crystal	space group	method	ħω_p,min [eV]
GeSb	R-3m	ML-r2SCAN+rVV10	0.82
CoRh3Pt12	P4/mmm	ML-DFT (r2SCAN)	5.30
Ti17MnB3C6	P6_3/m	ML-DFT (r2SCAN)	1.45
Mg3Zr15MoIr7N34	P63mc	ML-DFT (r2SCAN)	0.74
SrPd2As2	I4/mmm	ML-DFT (r2SCAN)	4.27
Mn5FeCo6	Cmmm	ML-DFT (r2SCAN)	3.34
Ba3PtGa	C2/m	ML-DFT (r2SCAN)	1.46
Y3ZnGa2	P-3m1	ML-DFT (r2SCAN)	3.02
Ca2YZrAs4	P2/m	ML-DFT (r2SCAN)	2.42
Ni2Pt2Cu	C2/m	ML-DFT (r2SCAN)	4.47
CaLaCu4Si3Ir	P1	ML-DFT (r2SCAN)	3.08
TaPd3Cu	C2/c	ML-DFT (r2SCAN)	2.80
Ca2IrZn3	Cm	ML-DFT (r2SCAN)	3.00
Mo4CoIr3	Pmm2	ML-DFT (r2SCAN)	3.54
CaNiRh2As2	P-3m1	ML-DFT (r2SCAN)	1.73
Zn2InGa3Si8Sn6	P2_1/m	ML-DFT (r2SCAN)	1.17
Sr2Ag4MgAl3	P-4m2	ML-DFT (r2SCAN)	4.39
CoIr4	R-3m	ML-DFT (r2SCAN)	5.89
Cr4Zn2CN	P-3m1	ML-DFT (r2SCAN)	0.80
NbV2Co9	P4/mmm	ML-DFT (r2SCAN)	3.19
La2Nb2Mn	P6_3/mmc	ML-r2SCAN+rVV10	2.10
YTi	Pnma	ML-DFT (r2SCAN)	1.14
Y2In3ReSi11W4	P-1	ML-DFT (r2SCAN)	1.34
MgFeSn2	P2_1/c	ML-DFT (r2SCAN)	2.15